Formula; Space group; Case; Theory; Remark; Result
Ca3 N2; Ia-3; temperature: 300; ML-DFT (r2SCAN); -; direction-averaged phonon thermal conductivity of the isotopically pure crystal at 300 K from the Boltzmann transport equation with r2SCAN 7.0 W/mK
Au3Zn on amorphous ZrO2; -; -; ML-DFT (r2SCAN); a learned potential made the glass; unrelaxed work of separation 0.90 J m⁻²
Ge1 La4 Se2; Cmcm; (0 1 2) face; ML-DFT (r2SCAN); -; surface energy 0.75 J m⁻²
In0.375Al0.625As/InAs on Al0.8125Ga0.1875Sb(001); -; -; ML-HSE06 + SOC; this method failed a lab check; valence band offset E_v(In₀.₃₇₅Al₀.₆₂₅As) − E_v(InAs) -0.08 eV